1. monoclinic MgCa2Sr8 (space group C2/m): ML-r2SCAN colour parameter L* 85.9
2. rhombohedral InCu6 (space group R-3): ML-r2SCAN colour parameter L* 85.5
3. orthorhombic Mg4TbSi2 (space group Cmmm): ML-r2SCAN colour parameter L* 81.4
4. Sc5Si3C (space group P63/mcm): ML-r2SCAN colour parameter L* 74.5